Surrogate-model predictions

## Im-3m Nb(110) covered by Fd-3m PrPt<sub>2</sub>(111)
estimated r²SCAN+rVV10 results
W<sub>sep</sub>: 3.48 J/m^2

## tetragonal Sr4As2O(001) on tetragonal K2PtCl4(001)
estimated r²SCAN+rVV10 results
W<sub>sep</sub>: 0.47 J/m^2